Machine-learning estimates for materials that may not exist (not first-principles results)

Nb3Mn8In [#156] was studied in ML-r²SCAN, where its universal anisotropic index equals 0.053.

TiTaPt2 [#123] was studied in ML-r²SCAN, where its imaginary part of the relative permittivity at 633 nm equals 26.0.

IrPd21Ge8Te6 [#8] was studied in ML-r²SCAN, where its magnetic moment equals 0.000 μ_B/atom.

Within ML-r2SCAN+rVV10, Ag(001) bonded to Sc2O3(110) (remark: this method failed a lab check) is found to have a work of adhesion (capped at twice the metal surface energy) of 0.85 J/m2.